Machine-learning estimates, not calculations

cubic YB12(110) grown on cubic Mg2Ge(110) by ML-estimated r²SCAN+rVV10 (remark: this method failed a lab check: work of separation) → interface separation energy 2.08 J m-2
bcc W(100) grown on cubic FeNi3(100) by ML-estimated r²SCAN+rVV10 → interface separation energy 5.28 J m-2